A fitted model's guesses for real and hypothetical materials.

[ML-r2SCAN+rVV10 with HSE06 band edges] R-3m Cs2O(0001) on F-43m GaAs(110): valence offset (film less substrate) = 0.69 eV